Machine-learning estimates for known or invented materials

crystal	space group	functional	resistivity scaling figure of merit ρλ for the best axis [×10⁻¹⁶ Ω m²]
RuCuNiCo	I-4m2, no. 119	ML-r2SCAN meta-GGA	9.0
Al2Cu4Rh3	C2/m, no. 12	ML-r2SCAN meta-GGA	10.3
Ni4Y5Si14	P2_1/c, no. 14	ML-r2SCAN meta-GGA	21.8
Ti3NbN4	Cmmm	ML-r2SCAN meta-GGA	6.05
Au2Zr	P6/mmm, no. 191	ML-r2SCAN meta-GGA	7.4
Ru6Co4Y	I-42m, no. 121	ML-r2SCAN meta-GGA	13.2
Ga2ZnNb12Si9	Amm2, no. 38	ML-r2SCAN meta-GGA	22.3
In5NiCa	P4/mmm, no. 123	ML-r2SCAN meta-GGA	13.5